# A fitted model's guesses for materials that may not exist (not simulated directly)

amorphous Al52Sr25As14Y9 oxide
functional: an ML model of a learned potential
density: 3.7 g/cm³

melt-quenched amorphous Si0.4La0.39Mg0.21O1.1N0.33
functional: an ML model of a learned potential
density: 4.5 g/cm³

melt-quenched amorphous Si23As12Se65 (at.%)
functional: an ML model of a learned potential
density: 3.4 g/cm³

melt-quenched amorphous Si0.92Sr0.08O1.23N0.46
functional: an ML model of a learned potential
density: 2.7 g/cm³

melt-quenched amorphous Si27As8Te45Se20 (at.%)
functional: an ML model of a learned potential
density: 4.1 g/cm³

melt-quenched amorphous Ge32Si6Se62 (at.%)
functional: an ML model of a learned potential
density: 4.1 g/cm³

amorphous Si77Ta17Mg6 oxynitride with 14% N
functional: an ML model of a learned potential
density: 3.3 g/cm³

amorphous Si28Sb10Te40S22
functional: an ML model of a learned potential
density: 3.7 g/cm³

melt-quenched amorphous Al2O3–TeO2–La2O3 (34.3 mol% Al2O3, 57.1 mol% TeO2, 8.6 mol% La2O3)
functional: an ML model of a learned potential
density: 4.3 g/cm³

melt-quenched amorphous La0.47Si0.39Y0.14O1.55N0.1
functional: an ML model of a learned potential
density: 4.9 g/cm³

melt-quenched amorphous SrO–Ta2O5–TiO2–TeO2 (41.4 mol% SrO, 18.3 mol% Ta2O5, 21.3 mol% TiO2, 18.9 mol% TeO2)
functional: an ML model of a learned potential
density: 5.4 g/cm³

melt-quenched amorphous Ge7Sb13Te29S51 (at.%)
functional: an ML model of a learned potential
density: 4.1 g/cm³

melt-quenched amorphous Si0.58La0.37Y0.05O1.24N0.37
functional: an ML model of a learned potential
density: 4.4 g/cm³

melt-quenched amorphous Sc0.54Ga0.46O1.37N0.09
functional: an ML model of a learned potential
density: 4.1 g/cm³

amorphous Si47Te41Se12
functional: an ML model of a learned potential
density: 3.9 g/cm³

amorphous Si73Al25Y2 oxynitride with 8% N
functional: an ML model of a learned potential
density: 2.4 g/cm³

melt-quenched amorphous Mg0.57Si0.36Ti0.07O0.82N0.41
functional: an ML model of a learned potential
density: 2.9 g/cm³

melt-quenched amorphous BaO–TeO2–Ta2O5 (50 mol% BaO, 43.6 mol% TeO2, 6.4 mol% Ta2O5)
functional: an ML model of a learned potential
density: 5.0 g/cm³

melt-quenched amorphous SiO2–Ta2O5–Y2O3 (95.3 mol% SiO2, 3.7 mol% Ta2O5, 1 mol% Y2O3)
functional: an ML model of a learned potential
density: 2.6 g/cm³

melt-quenched amorphous Ta2O5–GeO2–La2O3 (40.9 mol% Ta2O5, 54 mol% GeO2, 5.1 mol% La2O3)
functional: an ML model of a learned potential
density: 5.6 g/cm³

melt-quenched amorphous Si0.84La0.16O1.47N0.3
functional: an ML model of a learned potential
density: 3.1 g/cm³

amorphous Ga32Si29S39
functional: an ML model of a learned potential
density: 3.3 g/cm³

amorphous Si69La25Sr6 oxynitride with 21% N
functional: an ML model of a learned potential
density: 3.8 g/cm³

melt-quenched amorphous SiO2–Ta2O5 (93 mol% SiO2, 7 mol% Ta2O5)
functional: an ML model of a learned potential
density: 2.8 g/cm³